Surrogate-model predictions

| compound | theory | remark | ideal work of separation [J m⁻²] |
|---|---|---|---|
| hexagonal LaCu2(0001) grown on cubic zirconia(111) | surrogate r2SCAN+rVV10 | this method failed a lab check: work of separation | 1.1 |